Output of a DFT surrogate for real and hypothetical materials.

With ML-r2SCAN+rVV10, we obtain for the Ti5Se4(110)/ScVO4(110) interface (remark: this method failed a lab check) a separation work of 0.98 J/m2.